| Crystal | Space group | System | Theory | Remark | Result |
|---|---|---|---|---|---|
| Cu3GaO3 | C2/m | (101) surface | ML-r2SCAN meta-GGA | - | work function 4.90 eV |
| AlCaIr$_2$La | P1 | - | ML-r2SCAN meta-GGA | - | bulk modulus 93 GPa |
| CrGaSi | P4/nmm | - | ML-GGA-PBEsol | - | resistivity at 300 K 38.4 μΩ cm |
| BiGa/a-HfO$_2$ interface, with 2 O/nm² at the interface | - | - | ML-r2SCAN meta-GGA | a learned potential made the glass; this method failed a lab check | effective work function 4.43 eV |
| O$_7$Si$_2$Y$_2$ | C2/m | palladium dopant on an yttrium site | ML-r2SCAN with HSE06 band edges | further charges may be stable | transition level above valence band (0/-1) 2.54 eV |
| Cu(001) on a CaSnO$_3$(001) (orthorhombic perovskite type) substrate | - | - | ML-r2SCAN+rVV10 | this method failed a lab check | work of separation 1.57 J/m² |
| amorphous silicon aluminum oxide (Si$_{0.81}$Al$_{0.19}$O$_{1.905}$) | - | - | ML-HSE06 hybrid DFT | a learned potential made the glass | predicted gap with tail states 6.12 eV |
| In$_{0.125}$Ga$_{0.875}$As$_{0.6875}$P$_{0.3125}$/Si$_{1-x}$Ge$_x$ (x = 0.03125) heterojunction (substrate: Si$_{0.5}$Ge$_{0.5}$(001)) | - | - | ML-HSE06 + spin-orbit coupling | this method failed a lab check | hole barrier from the first layer into the second 0.18 eV |